Machine-learning estimates, not calculations

hexagonal GaN, P_N-Te_N pair; surrogate HSE06 (remark: shallow levels aren't counted); transition level above valence band (+3/+2) 0.43 eV